# Learned estimates of DFT results for possibly hypothetical materials

Compound  Method  Remark  Gate electrode EWF [eV]
largely disordered RhZr on amorphous ZrO2 with 7 O/nm² between them  ML-r2SCAN  a learned potential made the glass; this method failed a lab check  3.8
crystalline NiW/ZrO₂ interface  ML-r2SCAN  a learned potential made the glass; this method failed a lab check  4.1
crystalline Ni₃W/Al₂O₃ interface, interfacial oxygen 7 nm⁻²  ML-r2SCAN  a learned potential made the glass; this method failed a lab check  5.4
largely disordered CuNb on amorphous Al2O3 with 4.5 O/nm² between them  ML-r2SCAN  a learned potential made the glass; this method failed a lab check  4.4
IrZn/SiO₂ interface  ML-r2SCAN  a learned potential made the glass; this method failed a lab check  4.0
crystalline MoC on amorphous HfSiO4 with 7 O/nm² between them  ML-r2SCAN  a learned potential made the glass; this method failed a lab check  4.9
crystalline Nb₃WC₄/HfO₂ interface  ML-r2SCAN  a learned potential made the glass; this method failed a lab check  4.1
crystalline RuZrN₂/HfO₂ interface  ML-r2SCAN  a learned potential made the glass; this method failed a lab check  3.8
crystalline ReTi/ZrO₂ interface, interfacial oxygen 7 nm⁻²  ML-r2SCAN  a learned potential made the glass; this method failed a lab check  4.0
crystalline Hf₃PtC₄/HfSiO₄ interface  ML-r2SCAN  a learned potential made the glass; this method failed a lab check  4.6
RuPt on amorphous HfO2  ML-r2SCAN  a learned potential made the glass; this method failed a lab check  4.8
RuTi/ZrO₂ interface  ML-r2SCAN  a learned potential made the glass; this method failed a lab check  3.9
largely disordered Be3W on amorphous ZrO2 with 2 O/nm² between them  ML-r2SCAN  a learned potential made the glass; this method failed a lab check  3.8
crystalline Cr₃W/Al₂O₃ interface  ML-r2SCAN  a learned potential made the glass; this method failed a lab check  4.2
crystalline Mo₃HfN₄/HfSiO₄ interface, interfacial oxygen 7 nm⁻²  ML-r2SCAN  a learned potential made the glass; this method failed a lab check  5.4
crystalline ScYN₂/ZrO₂ interface, interfacial oxygen 4.5 nm⁻²  ML-r2SCAN  a learned potential made the glass; this method failed a lab check  3.7
largely disordered Pd₃La/Al₂O₃ interface  ML-r2SCAN  a learned potential made the glass; this method failed a lab check  4.0
crystalline RhMn on amorphous Al2O3  ML-r2SCAN  a learned potential made the glass; this method failed a lab check  4.7
crystalline Pt₃Sb/HfO₂ interface  ML-r2SCAN  a learned potential made the glass; this method failed a lab check  5.1
Pd/Al₂O₃ interface  ML-r2SCAN  a learned potential made the glass; this method failed a lab check  5.1
CaZr/HfO₂ interface  ML-r2SCAN  a learned potential made the glass; this method failed a lab check  3.3
crystalline Zr₃MgN₄/Al₂O₃ interface, interfacial oxygen 7 nm⁻²  ML-r2SCAN  a learned potential made the glass; this method failed a lab check  5.0
Zn₃Co/ZrO₂ interface, interfacial oxygen 2 nm⁻²  ML-r2SCAN  a learned potential made the glass; this method failed a lab check  4.2
Ca₃Au/SiO₂ interface  ML-r2SCAN  a learned potential made the glass; this method failed a lab check  3.0